- monoclinic Ga₄TiO₈ (gallium titanium oxide) (C2/m, #12), point defect Nb_Ti: ML-r2SCAN with HSE06 band edges (remark: further charges may be stable) trap level Et − Ev (+1/0) 3.48 eV